Output of a DFT surrogate (not calculations)

Task: estimate the ML-r2SCAN+U and HSE06 result for vanadium(IV) carbonate [I$\bar{4}$2d].
Answer: high-frequency dielectric constant 3.28

Task: estimate the ML-hybrid DFT (HSE06) result for Be2C3S2N4 [C2].
Answer: high-frequency dielectric constant 3.60

Task: estimate the ML-DFT (r2SCAN) result for Li3DyAs2 [R3].
Answer: high-frequency dielectric constant ε$_{∞}$ (r2SCAN) 10.0

Q: What does ML-r2SCAN+rVV10 and HSE06 give for AmRb$_{2}$O$_{2}$At$_{4}$ [C2/m]?
A: The high-frequency dielectric constant is 4.84.

Task: estimate the ML-hybrid DFT (HSE06) result for ordered MgTe$_{0.5}$Se$_{0.5}$ [P3m1].
Answer: high-frequency dielectric constant 4.64

Task: estimate the ML-DFT (r2SCAN) result for triclinic FrSm3MgI10F2 [#1].
Answer: high-frequency dielectric constant 3.63

Task: estimate the ML-DFT (r2SCAN) result for WNb$_{5}$Ca$_{4}$CsO$_{20}$ [P$\bar{1}$].
Answer: high-frequency dielectric constant 3.80

Q: What does ML-DFT (r2SCAN) give for Sn$_{2}$RbBr$_{5}$ [I4/mcm]?
A: The high-frequency dielectric constant ε$_{∞}$ (r2SCAN) is 4.60.

Task: estimate the ML-DFT (r2SCAN) result for CdHfAc$_{2}$Ba$_{3}$S$_{12}$ [Pa$\bar{3}$].
Answer: high-frequency dielectric constant ε$_{∞}$ (r2SCAN) 5.92

Q: What does ML-DFT (r2SCAN) give for In$_{4}$ZnAs$_{4}$S [R3m]?
A: The high-frequency dielectric constant ε$_{∞}$ (r2SCAN) is 11.5.

Q: What does ML-DFT (r2SCAN) give for Al2SnGe2As3 [P-3m1]?
A: The high-frequency dielectric constant is 11.5.

Task: estimate the ML-DFT (r2SCAN) result for HgCu$_{2}$La$_{5}$AsSe$_{5}$S$_{6}$ [I$\bar{4}$m2].
Answer: high-frequency dielectric constant ε$_{∞}$ (r2SCAN) 9.7

Task: estimate the ML-DFT (r2SCAN) result for HoAcSiO$_{4}$Te [Pbcm].
Answer: high-frequency dielectric constant ε$_{∞}$ (r2SCAN) 5.11

Task: estimate the ML-DFT (r2SCAN) result for rhombohedral Ag3NdS3 [R3c, #161].
Answer: high-frequency dielectric constant 7.50

Task: estimate the ML-DFT (r2SCAN) result for Li$_{4}$CaB$_{2}$O$_{6}$ [Pnnm].
Answer: high-frequency dielectric constant 2.63

Task: estimate the ML-PBEsol+U result for Ni$_{2}$Al$_{2}$Cl$_{2}$O$_{11}$ [P6$_{3}$/mmc].
Answer: high-frequency dielectric constant 3.12

Task: estimate the ML-hybrid DFT (HSE06) result for C$_{15}$H$_{11}$I$_{2}$MnN$_{3}$ [C2/c].
Answer: high-frequency dielectric constant 3.25

Q: What does ML-DFT (r2SCAN) give for Ca$_{2}$RaO$_{3}$ [Immm]?
A: The high-frequency dielectric constant ε$_{∞}$ (r2SCAN) is 3.79.

Task: estimate the ML-PBEsol+U result for PIrO4 [Cmmm].
Answer: high-frequency dielectric constant 6.49

Q: What does ML-hybrid DFT (HSE06) give for NiBa$_{2}$TeO$_{6}$ [Amm2]?
A: The high-frequency dielectric constant is 3.86.

Task: estimate the ML-hybrid DFT (HSE06) result for Sr$_{3}$P$_{2}$O$_{2}$S$_{6}$ [P$\bar{3}$m1].
Answer: high-frequency dielectric constant 3.81

Q: What does ML-DFT (r2SCAN) give for In$_{4}$SbAsS$_{5}$ [C2/c]?
A: The high-frequency dielectric constant ε$_{∞}$ (r2SCAN) is 9.8.

Task: estimate the ML-hybrid DFT (HSE06) result for ordered Ba$_{0.4}$Sr$_{0.6}$O [R$\bar{3}$m].
Answer: high-frequency dielectric constant 3.48

Q: What does ML-r2SCANh give for Hg$_{4}$Mg$_{8}$Te$_{9}$S$_{3}$ [I$\bar{4}$2m]?
A: The high-frequency dielectric constant is 6.14.